Rough figures, taken from calculations and perturbed at random

With approximate DFT-HSE06, we obtain for the C-Cl pair (C_{Si}–Cl_{C}) in 4H-SiC in No. 186 (remark: C_Si–Cl_C can rearrange into a lower defect) an E_CBM - E(+2/+3) of 1.92 eV. With approximate DFT-HSE06, we obtain for an Al-for-Hf substitution in orthorhombic HfO2 in No. 29 an E_CBM - E(-1/0) of 5 eV.